Compound	Symmetry	System	Theory	Remark	Result
amorphous Si40Co31P22Zn7 oxide	-	-	ML-r²SCAN with HSE06's shift	a learned potential made the glass; this method failed a lab check	estimated Tauc gap 4.53 eV
Bi<sub>3</sub>InS<sub>6</sub>	P2<sub>1</sub>/m, no. 11	Bi_In + In_Bi antisite pair, charge: 0	ML-r2SCAN	-	energy to exchange two nearby atoms 0.63 eV
junction between In<sub>0.25</sub>Ga<sub>0.75</sub>As and Si<sub>0.65625</sub>Ge<sub>0.34375</sub>, (001) orientation, at the in-plane lattice constant of Si<sub>0.75</sub>Ge<sub>0.25</sub>	-	-	ML-HSE06 with spin–orbit coupling	this method failed a lab check	electron barrier from the first layer into the second -0.04 eV
AlCdSSb	R3m, no. 160	C<sub>Sb</sub> defect	ML-HSE06	further charges may be stable	transition level above valence band (0/-1) 0.03 eV